According to ML-r2SCAN, amorphous Si61Al26Co13 oxynitride with 42% N (remark: a learned potential made the glass) has an εs of 8.